Machine-learning estimates, not calculations

monoclinic HfO2, In atom occupying a Hf site paired with substitutional Li on the Hf sublattice / ML-HSE06 (remark: shallow levels aren't counted) / +1/0 ionization level above the VBM 0.52 eV